These calculated values have been blurred a little, so none is exact.

The migration barrier within the (0 0 1) plane obtained with approximate r2SCAN for C migration by the interstitial mechanism in WSe2 (P63/mmc, bulk 2H, charge 0) is about 1.9 eV.
Within approximate PBE0, the charge-state transition level (5+/2+) referenced to the VBM for Zr_Ga-N_O in β-Ga2O3 (remark: N_O–Zr_Ga(+5) may not be converged; the host may rearrange around N_O–Zr_Ga(+5)) comes to 0.84 eV.
The approximate r2SCAN+rVV10 functional places the interfacial work of separation for Pm-3m RuAl(110) on P21/c Ba2TiO4(10-1) (remark: this method failed a lab check: work of separation) at about 1.1 J/m2.
According to approximate r2SCAN+rVV10, the interfacial work of separation for a tetragonal NbPd3 (001)/B2 PrHg (100) junction equals about 2.8 J/m2.
